| compound | space group | theory | max. plasma freq. [eV] |
|---|---|---|---|
| orthorhombic GeNb2SnSr | Cmcm | ML-DFT-r2SCAN | 3.64 |
| tetragonal Ir2MoTa | I4/mmm | ML-DFT-r2SCAN | 7.50 |
| monoclinic La4Mg3Ni3Pt12Sc2 | C2 | ML-DFT-r2SCAN | 2.75 |
| tetragonal MnPt4Ra3Y2 | P-4m2 | ML-DFT-r2SCAN | 2.76 |
| monoclinic Ba3Ge4Sb2 | C2/m | ML-DFT-r2SCAN | 3.25 |
| hexagonal Ag6Mn4Sr | P-6m2 | ML-DFT-r2SCAN | 3.93 |
| monoclinic MnN6Sc2Zr3 | C2/m | ML-DFT-r2SCAN | 4.23 |
| tetragonal Fe2Ge4Pt3Sn | P-4m2 | ML-DFT-r2SCAN | 3.14 |
| As2Pd10Au7Se4 | Cmc21 | ML-DFT-r2SCAN | 3.06 |
| hexagonal AuN3Y4 | P6_3/mmc | ML-DFT-r2SCAN | 3.37 |
| orthorhombic Er3Ge3Ni2 | Cmcm | ML-DFT-r2SCAN | 3.22 |
| ZnTi2Nb | P4/mmm | ML-DFT-r2SCAN | 3.94 |
| orthorhombic AgAsRu2 | Cmcm | ML-DFT-r2SCAN | 4.93 |
| orthorhombic BeMoSi | Pnma | ML-DFT-r2SCAN | 2.96 |
| orthorhombic Fe5Ru | Cmmm | ML-DFT-r2SCAN | 4.96 |
| hexagonal AsPdSc | P6_3mc | ML-DFT-r2SCAN | 0.86 |